Surrogate-model predictions

4H-SiC (P63mc), N on the C sublattice paired with Al occupying one C site at nearest-neighbour distance | ML-predicted HSE06 | energy released by the reaction Al_C(0) + N_C(+1) → Al_C–N_C(+1) 0.37 eV
bulk 2H-WSe2, Nb on W's site next to interstitial W | ML-predicted HSE06 | binding energy for all-neutral constituents 1.81 eV
crystalline InGaZnO4, with Ga and Zn ordered in rows, complex of Ga on the Zn site and Ge on the Ga site | ML-predicted HSE06 | binding energy (positive if they attract) (between neutral defects) -0.35 eV
cubic ZnSe, Cl_i defect as a nearest neighbour of Fe at an interstitial site | surrogate HSE06 | binding energy for all-neutral constituents 1.61 eV
wurtzite AlN (P63mc), Co_i defect and the Ca-on-Al substitution side by side | estimated HSE06 | pair binding energy (Ca_Al(-1) + Co_i(+2) → Ca_Al–Co_i(+1)) 1.53 eV
zinc-blende SiGe, S on Si's site next to Sn on Ge's site, an ordered alloy | estimated HSE06 | binding energy (positive if they attract) (S_Si(+1) + Sn_Ge(0) → S_Si–Sn_Ge(+1)) 0.27 eV
wurtzite GaN, F_N-Ga_i complex | estimated HSE06 | binding energy evaluated at the conduction band's bottom 2.03 eV
CuAu-I ordered InGaAs2 (P-4m2), S_As substitutional defect paired with a single Cl atom replacing As at nearest-neighbour distance, an ordered alloy | estimated HSE06 | binding energy (positive if they attract) (Cl_As(0) + S_As(+1) → Cl_As–S_As(+1)) 0.26 eV
HfO2 (Pca21), complex of Fe at an interstitial site and the P_Hf substitutional defect at nearest-neighbour separation | ML-estimated HSE06 | complex binding energy, P_Hf(-3) + Fe_i(-2) → P_Hf–Fe_i(-5) 1.01 eV
h-BN, Fe on B's site next to Sc on B's site | ML-estimated HSE06 | binding energy associated with Fe_B(+1) + Sc_B(0) → Fe_B–Sc_B(+1) 0.72 eV
bixbyite In2O3, Cl_i interstitial next to a Na atom at an interstitial site | ML-estimated HSE06 | E_B (neutral) -0.12 eV
β-Si3N4 (P63/m), nearest-neighbor pair of a Mn_i interstitial and a Si_N substitution | ML-predicted HSE06 | reaction energy gain for Si_N(-1) + Mn_i(-1) → Si_N–Mn_i(-2) 0.4 eV
rock-salt MgO, extra Li atom between lattice sites adjacent to substitutional F on the O site | ML-HSE06 | binding energy, neutral complex from neutral partners 0.33 eV
molybdenite (MoS2) (P63/mmc), substitutional copper on the molybdenum sublattice next to a Si_Mo substitution | ML-HSE06 | energy lowering upon pairing, Cu_Mo(0) + Si_Mo(0) → Cu_Mo–Si_Mo(0) 0.58 eV
zinc-blende GaAs (F-43m), Hf_Ga-V_Ga complex | estimated HSE06 | binding energy of the pair in charge state -2 1.06 eV
monoclinic ZrO2, As_Zr substitution next to Si substituting for O | ML-HSE06 | E_B (neutral) 2.81 eV